Approximate values from a learned model (not first-principles results)

ML-r²SCAN+rVV10 shifted to the HSE06 gap run on SiBi₂Pt₂Se₆O₃ (space group C2/m) finished: birefringence at 589 nm = 1.1
ML-r²SCAN+rVV10 shifted to the HSE06 gap run on C₈H₁₄O₂K₂ (space group P1̄) finished: birefringence at 589 nm = 0.08
ML-r²SCAN+rVV10 shifted to the HSE06 gap run on Cs₂YbBr₄ (space group I4/mmm) finished: birefringence at 589 nm = 0.018
ML-r²SCAN shifted to the HSE06 gap run on Sr₂BiP₃O₁₁ (space group P1̄) finished: birefringence at 589 nm = 0.03
ML-r²SCAN+rVV10 shifted to the HSE06 gap run on Pa₄SnPtS₁₂ (space group C2/c) finished: birefringence at 589 nm = 0.6
ML-r²SCAN shifted to the HSE06 gap run on PbZnTi₂O₇ (space group P2₁/c) finished: birefringence at 589 nm = 0.12
ML-r²SCAN+rVV10 shifted to the HSE06 gap run on C₈H₈Cl₂CdN₄ (space group I4₁22) finished: birefringence at 589 nm = 0.11
ML-r²SCAN shifted to the HSE06 gap + SOC run on Ac₃Pa₂N₅S₂ (space group I4/mmm) finished: birefringence at 589 nm = 0.07
ML-r²SCAN shifted to the HSE06 gap run on Li₆Mg₂CdPd₃Se₁₂ (space group P2/m) finished: birefringence at 589 nm = 0.7
ML-r²SCAN+rVV10 shifted to the HSE06 gap run on KRbGaCl₇ (space group R3c) finished: birefringence at 589 nm = 0.13
ML-r²SCAN+rVV10 shifted to the HSE06 gap run on K₂CuHgCl₆ (space group I4/mmm) finished: birefringence at 589 nm = 0.3
ML-r²SCAN+rVV10 shifted to the HSE06 gap run on C₅H₁₀ClN₃ (space group P2₁/c) finished: birefringence at 589 nm = 0.16
ML-r²SCAN+rVV10 shifted to the HSE06 gap run on AuThI₆ (space group P3̄1m) finished: birefringence at 589 nm = 0.6
ML-r²SCAN shifted to the HSE06 gap run on Ca₅Tm₆Lu₄Se₂₀ (space group Pnma) finished: birefringence at 589 nm = 0.05
an ML model of an independent-particle absorption spectrum (r²SCAN+rVV10, shifted to HSE06's gap) run on Pb₃Te₂Br₂ (space group R3̄m) finished: birefringence at 589 nm = 0.7
ML-r²SCAN shifted to the HSE06 gap run on NaRuISe₆ (space group P312) finished: birefringence at 589 nm = 1.0
ML-r²SCAN shifted to the HSE06 gap run on RaCd₂OsH₈ (space group P4₂/mmc) finished: birefringence at 589 nm = 0.09
ML-r²SCAN+rVV10 shifted to the HSE06 gap run on Si₂As₂O₇ (space group P1̄) finished: birefringence at 589 nm = 0.07
ML-r²SCAN+rVV10 shifted to the HSE06 gap run on C₁₅H₁₀IClO₂ (space group Cc) finished: birefringence at 589 nm = 0.4
ML-r²SCAN+U shifted to the HSE06 gap run on CeGa₂Ni₂Sb₃O₁₂ (space group R3̄) finished: birefringence at 589 nm = 0.03
ML-r²SCAN+rVV10 shifted to the HSE06 gap run on P11H15N3O3S (space group P-1) finished: birefringence at 589 nm = 0.21
ML-r²SCAN shifted to the HSE06 gap run on Ba₃AlN₃ (space group Pc) finished: birefringence at 589 nm = 0.23
ML-r²SCAN+rVV10 shifted to the HSE06 gap run on C₈H₆ClN₃O (space group P4bm) finished: birefringence at 589 nm = 0.4
ML-r²SCAN+U shifted to the HSE06 gap run on MnFe₃In₄O₁₂ (space group Pmma) finished: birefringence at 589 nm = 0.10